Rough figures, taken from calculations and perturbed at random

With approximate HSE06, we obtain for Al on Hf's site next to N on O's site in ferroelectric orthorhombic HfO2 (remark: Al_Hf–N_O(+4) has rearranged away from the named sites; the host may rearrange around N_O(+5); N_O(+5) may not be converged) a defect-pair binding energy for Al_Hf(-1) + N_O(+5) → Al_Hf–N_O(+4) of 3.09 eV.